A fitted model's guesses for materials that may not exist:

ZnTcO4Br in C2/m was studied in ML-r2SCAN with spin–orbit coupling, where its valence spin splitting equals 0.00 meV.